Estimated by a model fitted to DFT

ML-HSE06 gives interstitial Cu next to interstitial Fe in HfZrO4 (Pc) (an ordered alloy) (remark: shallow levels aren't counted) an E(+/-) - E_VBM of 4.74 eV.
surrogate HSE06 predicts that Ga-site Hf neighboring Cr in an interstitial position in β-gallium oxide (remark: shallow levels aren't counted) has an E(3+/2+) - E_VBM of 2.36 eV.
ML-HSE06 predicts that Cl in an interstitial position neighboring Fe in an interstitial position in alpha-alumina (R-3c) (remark: shallow levels aren't counted) has an E(4+/3+) - E_VBM of 0.96 eV.
ML-predicted HSE06 predicts that Ga on Zn's site next to Sb on Zn's site in ZnTe (F-43m) (remark: shallow levels aren't counted) has an E(2+/+) - E_VBM of 0.97 eV.
estimated HSE06 predicts that a substitutional S atom neighboring Be in an interstitial position in c-silicon (remark: shallow levels aren't counted) has an E(+/0) - E_VBM of 0.74 eV.
ML-estimated HSE06 gives Zn-site Na neighboring a Se vacancy in sphalerite zinc selenide (remark: shallow levels aren't counted) an E(+/-) - E_VBM of 1.66 eV.
ML-predicted HSE06 predicts that Ga on O's site next to Se on O's site in α-quartz SiO2 (P3221) (remark: shallow levels aren't counted) has an E(2+/+) - E_VBM of 1.89 eV.
estimated HSE06 gives Mg-site Ba neighboring Mg-site Ti in B1 magnesium oxide (remark: shallow levels aren't counted) an E(+/0) - E_VBM of 4.93 eV.
ML-predicted HSE06 predicts that W-site Mn neighboring S-site N in 2H-tungsten disulfide (remark: shallow levels aren't counted) has an E(0/2-) - E_VBM of 1.26 eV.
estimated HSE06 gives B-site Ba neighboring Ni in an interstitial position in hexagonal boron nitride (remark: shallow levels aren't counted) an E(+/0) - E_VBM of 2.02 eV.
surrogate HSE06 predicts that La-site W neighboring an O vacancy in A-lanthanum oxide (remark: shallow levels aren't counted) has an E(3-/4-) - E_VBM of 5.05 eV.
estimated HSE06 gives Li in an interstitial position neighboring interstitial Si in zinc-blende Si0.5Ge0.5 (alloy with ordered site occupancy) (remark: shallow levels aren't counted) an E(3+/+) - E_VBM of 0.09 eV.